# Approximate values from a learned model (not calculations)

ML-r2SCAN+U and HSE06 run on NF₃·HF in P-1 finished: electronic permittivity = 1.86
ML-r²SCAN run on a-Y₂O₃-ZrO₂-Ta₂O₅ (molar ratio 43.2:40:16.8) (remark: a learned potential made the glass) finished: static dielectric constant = 20.8
ML-HSE06 with spin–orbit coupling run on interface of In₀.₅Al₀.₅As with Al₀.₃₇₅Ga₀.₆₂₅Sb on InP(001) (remark: this method failed a lab check) finished: electron barrier from the first layer into the second = 0.42 eV
an ML model of the study of a defect (r2SCAN+rVV10, against HSE06's band edges) run on GeP in C2/m, interstitial Sb (remark: further charges may be stable) finished: defect's formation energy in mid-gap, under the growth that favours it = 2.50 eV
ML-r2SCAN+rVV10 run on P21/c MoO2(100) on P63/mmc Ti3Al(0001) (remark: this method failed a lab check) finished: work of separation = 3.85 J/m²
ML-HSE run on Na₄SrBr₆(0001) surface in R-3c, from the bulk band edges finished: ionization potential = 7.46 eV
an ML model of a dielectric-dependent hybrid with spin–orbit coupling run on interface of β-Y₀.₂₅Ga₁.₇₅O₃ with β-AlGaO₃ on β-Al₁.₂₅Ga₀.₇₅O₃(−201) (remark: this method failed a lab check) finished: hole barrier from the first layer into the second = 0.25 eV
ML-r²SCAN run on Zn₄V₂O₉ in P-3c1 finished: static permittivity = 29.2
an ML model of a dielectric-dependent hybrid with spin–orbit coupling run on interface of sodium antimonate with lanthanum scandate on SrHfO₃(001) (remark: this method failed a lab check) finished: electron barrier from the first layer into the second = 3.92 eV
ML-r²SCAN run on a-HfO₂–Tc₃Ta interface (remark: a learned potential made the glass; this method failed a lab check) finished: effective work function = 3.98 eV
ML-HSE06 with spin–orbit coupling run on interface of In₀.₀₆₂₅Al₀.₁₂₅Ga₀.₈₁₂₅N with Al₀.₆₂₅Ga₀.₃₇₅N on InN(0001) (remark: this method failed a lab check) finished: electron barrier from the first layer into the second = 0.55 eV
ML-r²SCAN run on amorphous Zr89Si11 oxide (remark: a learned potential made the glass) finished: static dielectric constant = 21.4
ML-r2SCAN+rVV10 run on Rb₂ZnSnTe₄ in I-42m finished: shear modulus = 13.0 GPa
ML-G0W0 with spin-orbit coupling run on C6H9Cl3O3 in P21 finished: predicted band gap = 8.28 eV
ML-r2SCAN+rVV10 run on a-As₃₅Te₂₈Se₂₁Ge₁₆ (remark: a learned potential made the glass) finished: Young's modulus = 20.2 GPa
ML-r²SCAN run on Ti₆Ga₂B in Fm-3m finished: plasma frequency = 2.06 eV
ML-r²SCAN run on Zr4SiH3 in I4/mmm finished: resistivity at 300 K = 33.2 μΩ cm
ML-r²SCAN run on Ta alloyed with Re (T = 850 K) finished: free energy of segregation to grain boundaries = -0.13 eV
ML-r²SCAN run on Zr₂₆RuO₅₄ in Fm-3m finished: mean electron mass = 6.3 electron masses
ML-r2SCAN+rVV10 run on TlIn₂AcBr₆ in R3 finished: hole mass = 2.23 m_e
ML-r²SCAN run on RhIrSb₆ in C2/m finished: plasma frequency = 0.84 eV
ML-r2SCAN+rVV10 run on hexagonal titanium(0001)/trigonal praseodymium oxyselenide (0001) (remark: this method failed a lab check) finished: work of separation = 2.33 J/m²
ML-r²SCAN run on a-Ge₄₃Se₂₉Te₂₁P₇ (remark: a learned potential made the glass) finished: static dielectric constant = 22.4
ML-HSE run on YAgS₂ in P-42₁m finished: predicted band gap = 2.21 eV